These notes report only estimates from a machine-learned model of what the named methods would give, not calculations or measurements. Some random noise has been added.

System: the Fe interstitial and N at an interstitial site in adjacent positions in the zircon, ZrSiO4 lattice; functional: ML-predicted HSE06; complex binding energy (sum of the two neutral formation energies minus that of the neutral pair): 4.7 eV.
For the binding energy (cost of moving the two defects far apart, all species neutral) of the N_i defect as a nearest neighbour of Sc substituting for B in BN (P63/mmc), ML-predicted HSE06 yields 0.94 eV.
Note that the ML-predicted HSE06 pair binding strength (energy by which the neutral pair lies below its separate neutral constituents) for the N vacancy next to the Pd-on-Al substitution in wurtzite AlN is about 3.1 eV.
In the ML-predicted HSE06 description of an interstitial O atom held at a cluster of one P substituted next to a vacancy in silicon, the trapping energy (energy released when the neutral cluster binds one more neutral interstitial) is 2.4 eV.
We consider the 1NN complex of the Ti interstitial with the Nb-on-Y substitution in Y2O3, for which the ML-predicted HSE06 pair binding energy (energy of the isolated neutral defects minus that of the neutral pair) is 1.39 eV.
